Estimates, from a fitted model

For each compound: ML-estimated formation enthalpy per atom [eV per atom]; ML-estimated room-temperature thermal conductivity [W/(m K)]; ML-estimated Debye characteristic temperature [kelvins]; ML-estimated atomic volume Ω [Å³]; ML-estimated linear thermal expansion coefficient [10⁻⁶/K]
AgAsS: -0.11 0.74 185 22.4 9.7
CaO2: -2.26 5.5 556 12.15 16.7
AlCr2H4NO8: -1.71 2.94 578 8.98 13.1
IrMoO5: -1.40 4.75 294 13.95 10.4
Tm1.03Te0.3Se0.7: -1.85 10.8 207 24.1 12.9
Ge3RhBr9: -0.70 0.86 130 31.0 26.5
PICl6: -0.60 0.91 139 29.5 33.2
Ca2NdBr7: -2.30 0.64 167 32.3 26.0